ML-r2SCAN+rVV10 predicts that AgBiS2 (space group Pnma) has a conduction-band effective mass of 0.48 m_e.
an ML model of a dielectric-dependent hybrid with spin–orbit coupling gives the β-(In0.125Ga0.875)2O3/β-(Al0.75Ga0.25)2O3 heterojunction, coherently strained to (−201)-oriented β-Al1.25In0.5Ga0.25O3 (remark: this method failed a lab check) a valence band offset ΔE_v (positive if lower in β-Al1.5Ga0.5O3) of 0.46 eV.
ML-HSE06 with spin–orbit coupling gives the In0.375Al0.0625Ga0.5625As/SiGe (Ge fraction 0.21875) heterojunction, coherently strained to (110)-oriented Si0.84375Ge0.15625 (remark: this method failed a lab check) a conduction band offset ΔE_c (positive if lower in In0.375Al0.0625Ga0.5625As) of 0.03 eV.
ML-DFT-HSE06 predicts that V on Mg's site in Mg2InCu3Se4S (space group P1) (remark: further charges may be stable) has a (+/0) level relative to the valence band maximum of 0.80 eV.
ML-r2SCAN+rVV10 gives cubic C(100) covered by rhombohedral PtCoO2(01-12), coincidence cell 3 (remark: this method failed a lab check) a separation work of 3.25 J/m².
ML-DFT-r2SCAN gives amorphous Zr61Ni16C23 alloy (at.%, 2.251 g/cc) (remark: a learned potential made the glass) a zero-frequency dielectric constant of 17.5.
ML-DFT-r2SCAN gives Sc13Ti15In14Ir4 (space group R-3m) an estimated E_g of 0.00 eV.
ML-r2SCAN+rVV10 gives Ir(001) deposited on KCl(001) (rock salt structure) (remark: this method failed a lab check) an ideal work of separation (W_sep) of 0.54 J/m².
ML-DFT-HSE06 predicts that AgC2N5 (space group P21/c) has an estimated E_g of 4.25 eV.
ML-DFT-r2SCAN gives neutral V_Ho in HoGeSi (space group Cmcm) (holmium chemical potential at its upper limit) a defect formation enthalpy ΔH_f of 4.59 eV.
ML-DD-RSH-CAM gives S_i in spinel AgIn5S8 (remark: further charges may be stable) a (+/0) level relative to the valence band maximum of 0.81 eV.
ML-r2SCAN+U gives CoAl3O4F4 (space group Pmm2) a bulk modulus K of 130 GPa.